Machine-learning estimates, not calculations

Q: What does ML-predicted r²SCAN+rVV10 give for I4/mmm MoSi2(001) on P3121 B2O3(01-11) (remark: this method failed a lab check: work of separation)?
A: The interfacial work of separation is 0.6 J m⁻².

Q: What does ML-predicted r²SCAN+rVV10 give for niobium arsenide (101)/HoHg(111)?
A: The interfacial work of separation is 2.7 J m⁻².

Q: What does ML-predicted r²SCAN+rVV10 give for ditantalum nitride (0001)/nickel carbide (10-14)?
A: The interfacial work of separation is 5.7 J m⁻².

Q: What does ML-predicted r²SCAN+rVV10 give for P63/mcm Nb5N6(0001) on Pm-3m ErMg(100)?
A: The interfacial work of separation is 3.2 J m⁻².

Q: What does ML-predicted r²SCAN+rVV10 give for zirconium disilicide (001)/barium antimonate (11-20) (remark: this method failed a lab check: work of separation)?
A: The interfacial work of separation is 2.7 J m⁻².

Task: estimate the ML-predicted r²SCAN+rVV10 result for YZn(110)/magnesium molybdate (010) (remark: this method failed a lab check: work of separation).
Answer: interfacial work of separation 0.7 J m⁻²

Task: estimate the ML-predicted r²SCAN+rVV10 result for titanium nitride (100)/tin telluride (100) (remark: this method failed a lab check: work of separation).
Answer: interfacial work of separation 0.7 J m⁻²

Q: What does ML-predicted r²SCAN+rVV10 give for a cobalt aluminide (110)/tantalum hemicarbide (0001) (anti-CdI2 structure) stack (remark: this method has passed no lab check, and failed one on pairs that react)?
A: The interfacial work of separation is 5.1 J m⁻².